NiSe4Zr2 [C2/m] / ML-DFT (r2SCAN) / universal anisotropy index A^U: 0.35
Al2La3Ni8Pt2V2Zn3 [P1] / ML-DFT (r2SCAN) / universal anisotropy index A^U: 0.68